Estimated by a model fitted to DFT

compound	theory	remark	W_sep [J/m2]
rubidium fluoride (100) on cubic zinc sulfide (100)	ML-estimated r²SCAN+rVV10	-	0.63
yttrium dodecaboride (110) on hafnium monosilicide (001)	ML-estimated r²SCAN+rVV10	-	2.9
tantalum monoboride (010) on NdRhO3 (100)	ML-estimated r²SCAN+rVV10	this method failed a lab check: work of separation	5.32
potassium (111) on Si3Ge (110) [diamond structure (100)]	ML-estimated r²SCAN+rVV10	this method failed a lab check: work of separation	1.53
tin telluride (100) on beryllium oxide (11-20)	ML-estimated r²SCAN+rVV10	-	0.31
silver (111) on LaCuO3 (11-20)	ML-estimated r²SCAN+rVV10	-	1.62
YMg (110) on AgScO2 (01-12)	ML-estimated r²SCAN+rVV10	this method failed a lab check: work of separation	2.48
I41/a SrMoO4(001) on P63mc ZnO(11-20)	ML-estimated r²SCAN+rVV10	-	1.26
Im-3m W(110) on Pm-3n Nb3Ge(100)	ML-estimated r²SCAN+rVV10	-	4.64
SrAg5 (10-10) on magnesium (0001)	ML-estimated r²SCAN+rVV10	-	1.57
I4/mcm Ta2Si(112) on Cmcm DyCl3(010)	ML-estimated r²SCAN+rVV10	this method failed a lab check: work of separation	1.03
YCu5 (0001) on lithium (111)	ML-estimated r²SCAN+rVV10	-	2.33
FeNi3 (100) on zirconium disilicide (021)	ML-estimated r²SCAN+rVV10	-	4.15
V3B4 (001) on vanadium monoboride (111)	ML-estimated r²SCAN+rVV10	-	4.96
magnesium germanide (110) on titanium dioxide (110) (P4_2/mnm)	ML-estimated r²SCAN+rVV10	-	1.72
magnesium diboride (0001) on aluminum (111)	ML-estimated r²SCAN+rVV10	-	3.36